{"formula": "tetragonal Mg4CdS5", "sg": "I-4m2", "xc": "ML-r²SCAN", "orientation-averaged linear expansion coefficient α(300 K) [10⁻⁶/K]": 4.9}
{"formula": "NaInS2", "sg": "R-3m", "xc": "ML-r2SCAN, quasi-harmonic to first order", "direction-averaged linear expansion coefficient αL(300 K) computed with the r2SCAN functional [10⁻⁶/K]": 20.4}
{"formula": "cubic Zn4Se3S", "sg": "P-43m", "xc": "ML-r²SCAN", "orientation-averaged linear expansion coefficient α(300 K) [10⁻⁶/K]": 7.9}
{"formula": "rhombohedral BeGaPSe", "sg": "R3m", "xc": "ML-r²SCAN", "orientation-averaged linear expansion coefficient α(300 K) [10⁻⁶/K]": 6.0}
{"formula": "orthorhombic Y4Pd3Zn", "sg": "Pmm2", "xc": "ML-r2SCAN, quasi-harmonic to first order", "direction-averaged linear expansion coefficient αL(300 K) computed with the r2SCAN functional [10⁻⁶/K]": 12.1}
{"formula": "trigonal Al21O24N5", "sg": "P312", "xc": "ML-r2SCAN, quasi-harmonic to first order", "direction-averaged linear expansion coefficient αL(300 K) computed with the r2SCAN functional [10⁻⁶/K]": 4.5}
{"formula": "triclinic MoScCu2", "sg": "P1", "xc": "ML-r2SCAN, quasi-harmonic to first order", "direction-averaged linear expansion coefficient αL(300 K) computed with the r2SCAN functional [10⁻⁶/K]": 11.1}
{"formula": "ScCo4Mg", "sg": "F-43m", "xc": "ML-r2SCAN, quasi-harmonic to first order", "direction-averaged linear expansion coefficient αL(300 K) computed with the r2SCAN functional [10⁻⁶/K]": 13.6}